Please note that all values here are machine-learned estimates of the indicated method's results, not actual calculations or measurements. Some random noise has been added.

The energy of segregation (dopant at the optimal interface site minus dopant in the semiconductor) that ML-estimated DFT (r2SCAN) assigns to an extra zirconium atom between lattice sites at an interface site in the La/Si(110) stack (remark: an idealized interface) is -2.59 eV.
Q: What is the ML-estimated hybrid DFT (HSE06) binding energy (positive if they attract) (between neutral defects) for N on O's site next to interstitial Mn in hexagonal La2O3 (P-3m1)? A: 3.7 eV.
Property: segregation energy; system: a single ruthenium interstitial placed at the Tl-on-Ge(110) interface (remark: an idealized interface); ML-estimated DFT (r2SCAN) value: -1.4 eV.
If ML-estimated DFT (r2SCAN) is used for an extra nitrogen atom between lattice sites at the boundary between SiGe(001) and a film of Ca (remark: an idealized interface), the resulting dopant segregation energy (positive if the dopant prefers the semiconductor interior to every interface site) is -3.5 eV.
In this work, the total binding energy (fully separated minus clustered, neutral charge states throughout) for a vacancy decorated with one S and three Sb on adjacent substitutional sites in diamond cubic silicon at the ML-estimated hybrid DFT (HSE06) level is 7.7 eV.
For a Se_O-S_O pair in theta-Al₂O₃, ML-estimated hybrid DFT (HSE06) gives the pairing energy (neutral pair from neutral constituents, isolated defects minus complex) as -1.4 eV.
ML-estimated hybrid DFT (HSE06) binding energy of the complex for neutral pair from neutral constituents (> 0 is attractive) for Cd on Ge's site next to H on Si's site in zinc-blende SiGe (F-43m, an ordered alloy): 1.7 eV.
